Surrogate-model predictions

## 4H-SiC (P6<sub>3</sub>mc), Sn<sub>C</sub>–C<sub>i</sub> complex
ML-HSE06 hybrid DFT results
pairing energy (> 0 is attractive) for Sn<sub>C</sub><sup>0</sup> + C<sub>i</sub><sup>-</sup> ⇌ (Sn<sub>C</sub>-C<sub>i</sub>)<sup>-</sup>: 0.71 eV

## hexagonal La<sub>2</sub>O<sub>3</sub>, F<sub>O</sub>–Be<sub>i</sub> complex
estimated HSE06 hybrid DFT results
pairing energy (> 0 is attractive) for F<sub>O</sub><sup>+</sup> + Be<sub>i</sub><sup>2+</sup> ⇌ (F<sub>O</sub>-Be<sub>i</sub>)<sup>3+</sup>: -0.27 eV

## hexagonal GaN, Mo<sub>Ga</sub>–P<sub>N</sub> complex
estimated HSE06 hybrid DFT results
pairing energy (> 0 is attractive) for Mo<sub>Ga</sub><sup>3+</sup> + P<sub>N</sub><sup>0</sup> ⇌ (Mo<sub>Ga</sub>-P<sub>N</sub>)<sup>3+</sup>: 0.26 eV

## ZrSiO<sub>4</sub> (I4<sub>1</sub>/amd), Y<sub>Si</sub>–H<sub>i</sub> complex
ML-predicted HSE06 hybrid DFT results
pairing energy (> 0 is attractive) for Y<sub>Si</sub><sup>-</sup> + H<sub>i</sub><sup>+</sup> ⇌ (Y<sub>Si</sub>-H<sub>i</sub>)<sup>0</sup>: 0.85 eV

## anatase TiO<sub>2</sub> (I4<sub>1</sub>/amd), Ag<sub>Ti</sub>–Nb<sub>Ti</sub> complex
surrogate HSE06 hybrid DFT results
pairing energy (> 0 is attractive) for Fermi energy at the conduction band edge: 0.35 eV

## baddeleyite-type HfO<sub>2</sub>, As<sub>O</sub>–N<sub>O</sub> complex
ML-predicted HSE06 hybrid DFT results
pairing energy (> 0 is attractive) for As<sub>O</sub><sup>5+</sup> + N<sub>O</sub><sup>-</sup> ⇌ (As<sub>O</sub>-N<sub>O</sub>)<sup>4+</sup>: 3.15 eV

## cubic CdTe, Al<sub>Cd</sub>–Zr<sub>Cd</sub> complex
surrogate HSE06 hybrid DFT results
pairing energy (> 0 is attractive) for Al<sub>Cd</sub><sup>+</sup> + Zr<sub>Cd</sub><sup>2+</sup> ⇌ (Al<sub>Cd</sub>-Zr<sub>Cd</sub>)<sup>3+</sup>: -0.46 eV

## CuAu-I ordered InGaAs2 (P-4m2), Mg on In's site next to Na on In's site, an ordered alloy
ML-estimated HSE06 hybrid DFT results
pairing energy (> 0 is attractive) for Mg<sub>In</sub><sup>-</sup> + Na<sub>In</sub><sup>0</sup> ⇌ (Mg<sub>In</sub>-Na<sub>In</sub>)<sup>-</sup>: 0.09 eV